A fitted model's guesses for materials that may not exist (not calculations)

When a Co atom occupying a Ni lattice site (Co_Ni) in monoclinic NiAgGeSe3 in Cc, no. 9 (in the growth regime where the defect forms most readily) is calculated with ML-r2SCAN with HSE06 band edges (remark: further charges may be stable), the formation energy with Fermi level in mid gap is 0.33 eV.

When a neutral Ca vacancy in Er5Ca3 in P63/mcm (Ca-rich) is calculated with ML-DFT (r2SCAN), the formation energy is 1.36 eV.

When a cubic MgSe(100) slab in F-43m, no. 216 is calculated with ML-r2SCAN+rVV10, the ionization energy is 6.09 eV.

When an orthorhombic RuThC2(111) slab in Amm2, no. 38 is calculated with ML-DFT (r2SCAN), the work function is 3.25 eV.